Estimates for ideal, clean interfaces

paraelectric BaAl<sub>2</sub>O<sub>4</sub> (0001)/cubic SiC<sub>2</sub>N<sub>4</sub> (111) junction by ML-predicted r²SCAN+rVV10 => work of separation 1.5 J/m²
tetragonal ZrS (001)/trigonal Ti<sub>6</sub>O (0001) junction by ML-predicted r²SCAN+rVV10 => work of separation 3 J/m²